Approximate values from a learned model for real and hypothetical materials:

[ML-r²SCAN] AlBiCs₄Te₃Zn [Pma2], temperature: 300: mean κ_lat at 300 K with no phonon–isotope scattering (r2SCAN phonon BTE) = 0.4 W m⁻¹ K⁻¹
[ML-r²SCAN+U] F₇Mg₃V₂ [Cmc2₁], (110) surface, from the bulk band edges: E_vac − E_VBM = 3.6 eV
[ML-r²SCAN+rVV10] amorphous Al₀.₃₄La₀.₂₆Lu₀.₂₅Hf₀.₁₅O₁.₅₇₅ (remark: a learned potential made the glass): Young's modulus = 110 GPa
[ML-r²SCAN] Co₇₆Nb₂₄ glass (remark: a learned potential made the glass): mass density (ρ) = 8.9 g/cm3
[ML-r²SCAN+rVV10] BaMgF₄ (010) on LaRhO₃ (110), lattice match 2 (remark: this method failed a lab check): work of interfacial separation = 1.0 J m⁻²
[ML-r²SCAN] Al₂O₆Zn₃ [R3], neutral O vacancy, under oxygen-rich conditions: formation energy = 4.9 eV
[ML-r²SCAN] film of Al₃Pt on ZrO₂ (remark: a learned potential made the glass): W_sep (unrelaxed) = 2.2 J m⁻²
[ML-r²SCAN] PdSn/CdZnTe₂ (001) metal-semiconductor junction: interfacial energy per unit area (γ_int) = 0.8 J m⁻²
[ML-r²SCAN+rVV10] amorphous Si76Ge15Ag9 oxide (remark: a learned potential made the glass): energy of formation ΔE_f = -2.7 eV per atom
[ML-r²SCAN+rVV10 with HSE06 band edges] 1L ZrNCl in contact with Bi (011̄2) (remark: this method failed a lab check): φ_Bn = 0.2 eV
[ML-r²SCAN+rVV10] BL YOBr (remark: this method failed a lab check): interlayer separation energy = 0.24 J m⁻²
[ML-r²SCAN] amorphous In₀.₃₉Sn₀.₂₄Al₀.₂₃Y₀.₁₄O₁.₆₂ (remark: a learned potential made the glass): ε_s = 15
[ML-r²SCAN with hybrid band edges] amorphous Al0.7Zr0.3O1.65 on monolayer MoS2 (remark: a learned potential made the glass; this method failed a lab check): electron injection barrier = 2.2 eV
[ML-r²SCAN+rVV10] K3CaSc3Te7 [R3m], (11-20) surface: E_vac − E_VBM = 4.3 eV
[ML-r²SCAN] Sr5Si3 [I4/mcm]: α_V/3 at 300 K = 15 10⁻⁶/K
[ML-r²SCAN] HfNbO₄ [P312]: α_V/3 at 300 K = 3 10⁻⁶/K